# Output of a DFT surrogate

formula; symmetry; case; method; remark; result
Sn2ZnCaS4; Cmcm; -; ML-r2SCAN+rVV10; -; hole effective mass 0.41 m_e
SnInCuSe4; I-4; H_i defect; an ML model of the study of a defect (r2SCAN, against HSE06's band edges); further charges may be stable; defect formation energy (DFE) with E_F at the center of the band gap, under defect-favoring growth conditions 1.22 eV
(101)-oriented Al2Sr2O5 surface; Pmna; -; ML-r²SCAN; -; surface energy 1.12 J/m^2
Na3Cr2Ag3O7; P-1; -; ML-r2SCAN+U; -; conduction-band effective mass 5.0 m_e
junction between K0.5Ag0.5TaO3 and CaHfO3 on BaSnO3(001); -; -; an ML model of a dielectric-dependent hybrid with spin–orbit coupling; this method failed a lab check; valence band offset ΔE_v (positive if lower in CaHfO3) 0.60 eV
(100)-oriented Zn3Y7K7P2S22 surface; I4_1/amd; -; ML-r2SCAN+rVV10; -; ionisation energy 4.65 eV
Ge5Bi2Sb2; C2/m; -; ML-r2SCAN+rVV10; -; predicted bandgap 0.00 eV
Hf2Pb3O9F2; C2/c; -; ML-HSE; -; ε_∞ 4.61
schreibersite (Fe3P); -; -; ML-r²SCAN; -; intraband plasma frequency 2.29 eV
CuPd(110) on an Al2SiO5(101) substrate; -; -; ML-r2SCAN+rVV10; this method failed a lab check; ideal work of separation (W_sep) 0.85 J/m^2
SrInSi2Ni3S6; P1; -; ML-HSE; -; ε_∞ 9.6
β-Al0.5In0.25Ga1.25O3/β-Al1.25In0.5Ga0.25O3 on β-Al0.25In0.5Ga1.25O3(−201); -; -; an ML model of a dielectric-dependent hybrid with spin–orbit coupling; this method failed a lab check; valence band offset ΔE_v (positive if lower in β-Al1.25In0.5Ga0.25O3) 0.17 eV
Hf3BTe3; P21/m; -; ML-r²SCAN; -; bulk modulus K 58 GPa
NbS2 contact to single-layer SnSe; -; -; ML-r2SCAN+rVV10; -; ideal work of separation (unrelaxed) 0.49 J/m^2
BeSiN2; Pna2_1; substitutional vanadium on the Be site; ML-r2SCAN with HSE06 band edges; further charges may be stable; acceptor ionization energy (0/−) 5.28 eV
Nd2S3; Fddd; interstitial Nd diffusion, ion charge: 3, path: the easiest; ML-r2SCAN on a learned potential's paths; -; migration barrier 1.84 eV